Estimated by a model fitted to DFT

Task: estimate the ML-predicted HSE06 hybrid DFT result for a complex of S substituting for O and Ca substituting for Si (SO–CaSi) in α-quartz silica (remark: shallow levels aren't counted).
Answer: (0/-1) acceptor level above the valence band 3.86 eV

Q: What does estimated HSE06 hybrid DFT give for a complex of Sb substituting for Zn and F substituting for O (SbZn–FO) in wurtzite zinc oxide (P6_3mc, no. 186) (remark: shallow levels aren't counted)?
A: The (+2/+1) double donor level above the valence band is 2.08 eV.

Task: estimate the surrogate HSE06 hybrid DFT result for a complex of Sn on a lattice site and Cl on a lattice site (SnSi–ClSi) in silicon-I (remark: shallow levels aren't counted).
Answer: (+1/0) donor level above the valence band 0.98 eV

Q: What does estimated HSE06 hybrid DFT give for a complex of Zn substituting for Hf and Be substituting for Hf (ZnHf–BeHf) in hafnium silicate (I4_1/amd, no. 141) (remark: shallow levels aren't counted)?
A: The (-3/-4) transition level above the valence band is 2.36 eV.